Properties predicted by machine learning:

[ML-r2SCAN] ScFeOs2 [Fm-3m]: maximum atomic magnetic moment μ_max = 3.17 μ_B
[ML-r2SCAN] NiIr6Sb [Fm-3m]: maximum atomic magnetic moment μ_max = 1.02 μ_B